compound & symmetry & case & theory & remark & result \\
\hline
Al$_8$As$_7$P & F$\bar{4}$3m & Cr incorporated on the Al sublattice (CrAl), in the growth that favours it most & ML-r²SCAN+rVV10 with HSE06 band edges & further charges may be stable & ΔH$_f$ (E$_F$ = E$_{VBM}$ + E$_g$/2) 1.5 eV \\
CoSn2 on Ga2AsP(110) & - & - & ML-r²SCAN with HSE06 band edges & this method failed a lab check & electron barrier height 1.1 eV \\
Tl$_2$SrTi$_2$O$_6$ & I4/mmm & - & ML-HSE06 & - & estimated energy gap 2.5 eV \\
Zn$_4$MnSe$_5$ & P3m1 & at 300 K & ML-r²SCAN+U & - & k$_L$ (no isotope scattering) 12 W/(m·K) \\
Ti$_6$PdSb & Pm$\bar{3}$ & (312)-oriented surface & ML-PBEsol & - & WF 3.7 eV \\
amorphous zirconium magnesium oxide (Zr$_{0.84}$Mg$_{0.16}$O$_{1.84}$) & - & - & ML-r²SCAN+rVV10 & a learned potential made the glass & formation energy -3.6 eV/atom \\
junction between Zn$_{0.875}$Mg$_{0.125}$S$_{0.4375}$Se$_{0.5625}$ and In$_{0.0625}$Ga$_{0.9375}$As$_{0.75}$P$_{0.25}$, coherently strained to (001)-oriented Al$_{0.5625}$In$_{0.4375}$P & - & - & ML-HSE06 with spin–orbit coupling & this method failed a lab check & valence band discontinuity ΔE$_v$ (positive if higher in Zn$_{0.875}$Mg$_{0.125}$S$_{0.4375}$Se$_{0.5625}$) -1.1 eV \\
amorphous Sn62In26Ge8Ta4 oxide & - & - & ML-r²SCAN with HSE06's shift & a learned potential made the glass; this method failed a lab check & estimated Tauc gap 2.4 eV \\
Ba2CoTaO6 & P21/c & (001) surface & an ML model of the study of adsorption in HSE06 (starting from r²SCAN's structures) & - & HSE06 adsorption energy of H -1.0 eV \\
Pt$_2$SiS$_6$ & C2/m & - & ML-r²SCAN+rVV10 & - & bulk modulus 47 GPa \\
ZrSi$_2$(010) covered by NdZn(110) & - & - & ML-r²SCAN+rVV10 & this method failed a lab check & W$_{sep}$ 3.3 J m⁻² \\
Na2HfGeO5 & P21/c & - & ML-r²SCAN+rVV10 & - & electron effective mass m* 0.5 m_e \\
yttrium in copper at 900 K & - & - & ML-r2SCAN & - & Gibbs energy of GB segregation -1.4 eV \\
ErGa2 on Si(001), with segregated H & - & - & ML-r²SCAN with HSE06 band edges & this method failed a lab check; 4f levels left out & electron barrier height 0.2 eV \\
tetragonal HfO$_2$(100) covered by Mo$_3$Ge(100) & - & - & ML-r²SCAN+rVV10 & this method failed a lab check & W$_{sep}$ 2.1 J m⁻² \\
Ac$_3$Ru$_2$O$_{10}$ & C2/m & - & ML-PBEsol & - & room-temperature resistivity 196 micro-ohm cm \\
junction between Hg$_{0.5625}$Cd$_{0.4375}$S$_{0.375}$Te$_{0.625}$ and ZnTe, coherently strained to (001)-oriented CdS$_{0.75}$Te$_{0.25}$ & - & - & ML-HSE06 with spin–orbit coupling & this method failed a lab check & conduction band discontinuity ΔE$_c$ (positive if higher in ZnTe) 1.5 eV \\
Y$_5$NiIn$_2$ & Pbam & - & ML-r2SCAN & - & estimated energy gap 0.0 eV \\
Nb12VSn3 & Pmmm & - & ML-r2SCAN & - & rigidity modulus 62 GPa \\
amorphous tellurium indium zinc oxide (In/(Te+In+Zn) = 0.23, Zn/(Te+In+Zn) = 0.1) & - & - & ML-r2SCAN & a learned potential made the glass & low-frequency dielectric constant 18 \\
CsSrTaO$_4$ & P4/nmm & (001)-oriented surface & ML-r²SCAN+rVV10 & - & surface formation energy 0.2 J m⁻² \\
Ba$_3$P$_2$O$_8$(0001) covered by TiO$_2$(101) (I4$_1$/amd) & - & - & ML-r²SCAN+rVV10 & this method failed a lab check & W$_{sep}$ 0.3 J m⁻² \\
Zr3SnO8 & P-1 & (211) surface & ML-r2SCAN & - & surface formation energy 1.3 J m⁻² \\
Mg$_2$Mo$_3$O$_8$ & P6$_3$mc & interstitial H atom ($\mathrm{H_{i}}$) & ML-DD-RSH-CAM & further charges may be stable & trap level E$_t$ − E$_v$ (0/-) 3.2 eV \\